Surrogate-model predictions

ML-HSE predicts that As on Hf's site next to K on Hf's site in HfZrO4 (Pc) (an ordered alloy) (remark: shallow levels aren't counted) has a charge-state transition level (+/0) referenced to the VBM of 0.96 eV.